To the reader: each result here is what a machine-learned model estimates the named functional would give, not a calculation or measurement. Some random noise has been added.

In this work, the segregation energy per atom (most stable interface position minus a position inside the semiconductor) for substitutional As on the Si site at the boundary between SiGe(110) and a film of Zr5Ge3 (Mn5Si3 type) (remark: an idealized interface) at the estimated r2SCAN level is -1.5 eV.
In the case of the amorphous Si0.6Ca0.4O1.16N0.29/SiGe(001) heterointerface hosting the Ag interstitial (remark: an idealized interface; a learned potential made the glass), the best-site segregation energy from estimated r2SCAN is about -1.45 eV.
Estimated r2SCAN bulk-to-interface segregation energy for an interstitial Zn atom at the buried interface of Pt-covered Si(001) (remark: an idealized interface): -2.9 eV.
The segregation energy (best interface site versus semiconductor bulk, negative values favour pile-up) obtained with estimated r2SCAN for S at a site normally held by Ge at the boundary between Ge(001) and a film of Y5Si3 (Mn5Si3 type) (remark: an idealized interface) is -4.0 eV.
Applied to the H interstitial at the plane of contact between V and Si(110) (remark: an idealized interface), estimated r2SCAN gives the bulk-to-interface transfer energy (dopant energy at the best interface site minus that in the semiconductor) as about -1.3 eV.
Estimated interfacial dopant segregation energy for an interstitial C atom at the junction of Tl (hcp) and Ge(110) (remark: an idealized interface) (estimated r2SCAN): -1.1 eV.
For Te on the Ge sublattice at the interface that Ge(111) forms with NiSi2 (fluorite type) (remark: an idealized interface), the best-site segregation energy at the estimated r2SCAN level of theory is about -1.7 eV.
For a single Al atom replacing Si sitting between the C49-TiSi2 film and the SiGe(110) surface (remark: an idealized interface), estimated r2SCAN gives the interface segregation energy (referenced to the dopant inside the semiconductor, negative if the best interface site attracts it) as -0.2 eV.
The interface segregation energy (referenced to the dopant inside the semiconductor, negative if the best interface site attracts it) that estimated r2SCAN assigns to a single F interstitial at the interface of amorphous Nb2O5 on Si(001) (remark: an idealized interface; a learned potential made the glass) is -2.2 eV.
